Within ML-HSE06 hybrid DFT, monoclinic Cs2KReO4 in No. 5 is found to have an estimated bandgap of 2.81 eV.
monoclinic SrTi2O5 in No. 5 was studied in ML-HSE06 hybrid DFT, where its estimated bandgap equals 3.56 eV.
Within ML-HSE06 hybrid DFT, triclinic C9H10EuN3O9 in No. 2 is found to have an estimated bandgap of 2.55 eV.
monoclinic K6Li9Ge5S10 in No. 15 was studied in ML-HSE06 hybrid DFT, where its estimated bandgap equals 1.04 eV.